Machine-learning estimates, not calculations

Q: What does ML-r2SCAN+rVV10 give for YZn(111) on CaCd2As2(10-11) (remark: this method failed a lab check: work of separation)?
A: The W_sep is 1.7 J m-2.